amorphous Ta57La43 oxide | ML-r2SCAN+rVV10 (remark: a learned potential made the glass) | formation energy: -3.40 eV atom⁻¹
Hf₅Ga₃/InP(110) | ML-DFT (r2SCAN) | specific interfacial energy: -0.40 J/m2